ML estimates for possibly hypothetical materials (not first-principles results)

monoclinic Y₂Co₂Si₂Sn (001) (C2/m) | ML-DFT-r2SCAN | surface energy: 1.1 J/m²
rhombohedral Cs₃Cu₃As₂ (0001) (R-3m) | ML-r2SCAN+rVV10 | surface energy: 0.3 J/m²
B2 PdIn (211) | ML-DFT-r2SCAN | surface energy: 1.0 J/m²
Sr2HfSnO6 (P4/mmm), (100) surface | ML-DFT-r2SCAN | surface energy: 1.2 J/m²
GaCrO3 (Pnma), (121) surface | ML-DFT-r2SCAN | surface energy: 1.6 J/m²
triclinic Si₄Te₃SO₁₆ (010) (P-1) | ML-r2SCAN+rVV10 | surface energy: 0.4 J/m²
trigonal MgHg₂Fe₂ (11-20) (P-3m1) | ML-r2SCAN+rVV10 | surface energy: 1.0 J/m²
rhombohedral KYCd₂S₄ (11-26) (R3m) | ML-r2SCAN+rVV10 | surface energy: 0.7 J/m²
hexagonal V₂NiN (10-10) (P6₃/mmc) | ML-DFT-r2SCAN | surface energy: 2.2 J/m²
tetragonal Ti₂Pd₃Cu (210) (P4mm) | ML-DFT-r2SCAN | surface energy: 2.1 J/m²
hexagonal La₃AgSiS₇ (10-12) (P6₃) | ML-DFT-r2SCAN | surface energy: 0.7 J/m²
orthorhombic La₃Ni₂Ge₃ (010) (Cmcm) | ML-DFT-r2SCAN | surface energy: 0.7 J/m²
monoclinic Ca₅MgTe₆ (31-1) (C2/m) | ML-DFT-r2SCAN | surface energy: 0.3 J/m²
cubic Pb₆Mg₂₃Bi (111) (Fm-3m) | ML-DFT-r2SCAN | surface energy: 0.5 J/m²
Tm5Th5SnSb6Ir (P4/nbm), (110) surface | ML-r2SCAN+rVV10 | surface energy: 1.2 J/m²
orthorhombic MgAl₃SiN₅ (010) (Pmn2₁) | ML-DFT-r2SCAN | surface energy: 2.1 J/m²
orthorhombic Bi₂₄V₂O₄₁ (101) (P222) | ML-DFT-r2SCAN | surface energy: 0.5 J/m²
cubic Ba₃SrInAs₃Rh₄ (100) (P2₁3) | ML-r2SCAN+rVV10 | surface energy: 1.0 J/m²
tetragonal Nb₂TiB₂ (113) (P4/mnc) | ML-DFT-r2SCAN | surface energy: 3.0 J/m²
trigonal Mn₂Ga₆P (11-20) (P3m1) | ML-DFT-r2SCAN | surface energy: 0.8 J/m²
orthorhombic BaSn₃Zn₂ (021) (Cmcm) | ML-r2SCAN+rVV10 | surface energy: 0.7 J/m²
rhombohedral NiRhTe₆ (11-23) (R-3) | ML-DFT-r2SCAN | surface energy: 0.3 J/m²
orthorhombic ScSb (111) (Pbam) | ML-r2SCAN+rVV10 | surface energy: 1.0 J/m²
triclinic C₁₅H₁₄BrNO (-111) (P-1) | ML-DFT-r2SCAN | surface energy: 0.0 J/m²